Crystal & Symmetry & Method & Transverse acoustic velocity [km/s] \\
\hline
Li₅GeP₃ & C2/c, No. 15 & ML-r2SCAN & 3.75 \\